Properties predicted by machine learning for materials that may not exist:

Q: What does ML-r²SCAN give for BaGe6 on Ga2AsSb(001)?
A: The γ_int is -0.33 J m-2.

Q: What does ML-HSE give for Ba2ThTe4 in I-42d, #122?
A: The estimated E_g is 1.82 eV.

Task: estimate the ML-r2SCAN, quasi-harmonic to first order result for Sc6MnP2 in P-62m, #189.
Answer: average linear CTE at 300 K (r2SCAN) 11.8 ×10⁻⁶ K⁻¹

Task: estimate the ML-r²SCAN result for a neutral N vacancy in SrZr20Mn6N27 in C2/m (N-rich).
Answer: formation enthalpy 1.49 eV

Task: estimate the ML-r²SCAN result for the (110) surface plane of Sc3Si in Fm-3m, #225.
Answer: fluorine adsorption energy calculated with the r²SCAN functional -3.41 eV

Q: What does ML-r²SCAN give for SrTi4N6 in C2/m, #12?
A: The estimated E_g is 1.04 eV.

Task: estimate the ML-r2SCAN+rVV10 result for cubic LaMg(100) covered by cubic NaCl(100), lattice match 2 (remark: this method failed a lab check).
Answer: ideal work of separation 0.51 J m-2

Task: estimate the ML-r2SCAN+rVV10 result for amorphous Ba69Hf31 oxide (remark: a learned potential made the glass).
Answer: formation energy -3.29 eV/atom

Q: What does ML-r2SCAN+rVV10 give for bilayer ThNCl (remark: this method failed a lab check)?
A: The W_sep is 0.422 J m-2.

Task: estimate the ML-r²SCAN result for C8H10BrNO in P-1, #2 (remark: without LO-TO splitting).
Answer: highest Γ-point phonon frequency 3243 cm^-1

Q: What does an ML model of a dielectric-dependent hybrid + spin-orbit coupling give for the junction between Sr0.5Ca0.5Hf0.5Sn0.5O3 and LaSc0.25In0.75O3 (substrate: PrScO3(001)) (remark: this method failed a lab check)?
A: The conduction band lineup (LaSc0.25In0.75O3 measured from Sr0.5Ca0.5Hf0.5Sn0.5O3) is -0.32 eV.

Q: What does ML-r2SCAN+rVV10 give for AgAlTe2 in I-42d (remark: without LO-TO splitting)?
A: The highest Γ-point phonon frequency is 318 cm^-1.